Rough figures, taken from calculations and perturbed at random.

Question: For diffusion of interstitial chromium in α-quartz GeO2 (q = +3, unpaired electrons: 3), what is the upper limit on E_mig for 3D diffusion in approximate DFT (r2SCAN)? Answer: about 1.32 eV.
Question: For diffusion of interstitial nitrogen in ordered crystalline InGaZnO4 (q = +3), what is the migration energy barrier along the [0 1 0] direction in approximate DFT (r2SCAN)? Answer: 1.26 eV.
The approximate hybrid DFT (HSE06) prediction for the band offset VBM(In0.5Ga0.5P) − VBM(GaAs) of the junction between the In0.5Ga0.5P layer and the underlying (001)-oriented GaAs is -0.33 eV.
At the approximate hybrid DFT (HSE06) level, the migration barrier in the (0 0 1) plane for Al migration by the interstitial mechanism in WSe2 (P63/mmc, bulk 2H, charge +1) is 1.15 eV.
Next is rhombohedral MoS2(0001) covered by Zn2PN3(100), where approximate r²SCAN+rVV10 with HSE06 band edges puts the band offset VBM(Zn2PN3) − VBM(MoS2) at about 0.30 eV.
For Au on Si's site next to In on Si's site in diamond cubic Si (Fd-3m) (remark: at or just beyond a band edge in HSE06), the (2+/+) thermodynamic transition level above the valence band edge expected from approximate hybrid DFT (HSE06) is about 0.24 eV.
Turning to the W Σ9(114) grain boundary with O at interstitial site 1 (2× supercell), the approximate r²SCAN (Ansatz, on a learned potential's structure, mesh ang: 32, spin orbit: True) average segregation energy per defect amounts to about -2.43 eV.
The ideal work of separation for GdTaO4(001) covered by Sr2Ge(001), according to approximate r²SCAN+rVV10, is about 1.2 J/m^2.
The hole Schottky barrier for the TaB2(0001)/BaSrTi2O6(100) [perovskite (110)] interface (remark: this method failed a lab check: a barrier's change between two metals on one substrate), according to approximate r²SCAN+rVV10 with HSE06 band edges, is about 3.7 eV.
The approximate PBE0 number for the (+/0) thermodynamic transition level above the valence band edge of a nearest-neighbor Si_In–Mg_In pair in bixbyite In2O3 is about 1.03 eV.
